Within ML-r²SCAN, amorphous SiO2/HfO2 with an oxide layer of 50% Nb and 50% Bi (remark: a learned potential made the glass; this method failed a lab check; the HfO2 is largely crystalline) is found to have a gate threshold voltage shift of -0.43 V. Within ML-r²SCAN, an amorphous SiO2/HfO2 stack with a layer of niobium oxide (remark: a learned potential made the glass; this method failed a lab check; the HfO2 is largely crystalline) is found to have a gate threshold voltage shift of -0.24 V. SiO2/HfO2 (amorphous, dipole layer: Ge oxide, cation dose: 3.6×10¹⁴/cm²) was studied in ML-r²SCAN (remark: a learned potential made the glass; this method failed a lab check; the HfO2 is largely crystalline), where its gate threshold voltage shift equals -0.06 V. Within ML-r²SCAN, (Na,Gd)Ox-inserted amorphous SiO2/HfO2 (inserted cations: 50% Na, 50% Gd) (remark: a learned potential made the glass; this method failed a lab check; the HfO2 is largely crystalline) is found to have a gate threshold voltage shift of -1.10 V. Within ML-r²SCAN, (Nb,Be)Ox-inserted amorphous SiO2/HfO2 (inserted cations: 50% Nb, 50% Be) (remark: a learned potential made the glass; this method failed a lab check; the HfO2 is largely crystalline) is found to have a gate threshold voltage shift of -0.03 V. (Ho,Sc)Ox-inserted amorphous SiO2/HfO2 (inserted cations: 75% Ho, 25% Sc) was studied in ML-r²SCAN (remark: a learned potential made the glass; this method failed a lab check; the HfO2 is largely crystalline), where its gate threshold voltage shift equals -0.30 V. (B,Ho)Ox-inserted amorphous SiO2/HfO2 (inserted cations: 75% B, 25% Ho) was studied in ML-r²SCAN (remark: a learned potential made the glass; this method failed a lab check; the HfO2 is largely crystalline), where its gate threshold voltage shift equals -0.21 V. (Li,B)Ox-inserted amorphous SiO2/HfO2 (inserted cations: 75% Li, 25% B) was studied in ML-r²SCAN (remark: a learned potential made the glass; this method failed a lab check; the HfO2 is largely crystalline), where its gate threshold voltage shift equals -0.81 V. (Cs,Mo)Ox-inserted amorphous SiO2/HfO2 (inserted cations: 75% Cs, 25% Mo) was studied in ML-r²SCAN (remark: a learned potential made the glass; this method failed a lab check; the HfO2 is largely crystalline), where its gate threshold voltage shift equals -1.74 V. Within ML-r²SCAN, SiO2/HfO2 (amorphous, dipole layer: Gd oxide, cation dose: 10.9×10¹⁴/cm²) (remark: a learned potential made the glass; this method failed a lab check; the HfO2 is largely crystalline) is found to have a gate threshold voltage shift of -0.45 V. Within ML-r²SCAN, (P,Ca)Ox-inserted amorphous SiO2/HfO2 (inserted cations: 75% P, 25% Ca) (remark: a learned potential made the glass; this method failed a lab check; the HfO2 is largely crystalline) is found to have a gate threshold voltage shift of -0.55 V. amorphous SiO2/HfO2 with an oxide layer of 50% Gd and 50% Ga was studied in ML-r²SCAN (remark: a learned potential made the glass; this method failed a lab check; the HfO2 is largely crystalline), where its gate threshold voltage shift equals -0.21 V. (Al,Pa)Ox-inserted amorphous SiO2/HfO2 (inserted cations: 75% Al, 25% Pa) was studied in ML-r²SCAN (remark: a learned potential made the glass; this method failed a lab check; the HfO2 is largely crystalline), where its gate threshold voltage shift equals 0.11 V. Within ML-r²SCAN, (P,Sc)Ox-inserted amorphous SiO2/HfO2 at a cation dose of 3.6×10¹⁴ cm⁻² (50% P, 50% Sc) (remark: a learned potential made the glass; this method failed a lab check; the HfO2 is largely crystalline) is found to have a gate threshold voltage shift of -0.28 V. (Gd,Mo)Ox-inserted amorphous SiO2/HfO2 (inserted cations: 75% Gd, 25% Mo) was studied in ML-r²SCAN (remark: a learned potential made the glass; this method failed a lab check; the HfO2 is largely crystalline), where its gate threshold voltage shift equals -0.34 V. Within ML-r²SCAN, (Li,La)Ox-inserted amorphous SiO2/HfO2 (inserted cations: 50% Li, 50% La) (remark: a learned potential made the glass; this method failed a lab check; the HfO2 is largely crystalline) is found to have a gate threshold voltage shift of -0.78 V.